Estimates for ideal, clean interfaces

orthorhombic Y4C5(110)/tetragonal Hf3Si2(100) junction / estimated r²SCAN+rVV10 / work of separation: 3.34 J/m²
P-3m1 Ti2O(0001) on Pca21 ZrO2(110) / estimated r²SCAN+rVV10 (remark: this method failed a lab check: work of separation) / work of separation: 3.07 J/m²
Fm-3m CaSe(100) on P-62m SrAs(10-10) / estimated r²SCAN+rVV10 / work of separation: 0.73 J/m²
face-centered cubic Au(111)/chalcopyrite MgGeP2(101) junction / estimated r²SCAN+rVV10 (remark: this method failed a lab check: work of separation) / work of separation: 1.55 J/m²